Machine-learning estimates

Y₈RhZn₂ (No. 12) / ML-r2SCAN / states at the Fermi level: 0.683 per eV per atom
Y6AsPb2V3 (C2/m) / ML-r²SCAN+rVV10 / states at the Fermi level: 0.368 per eV per atom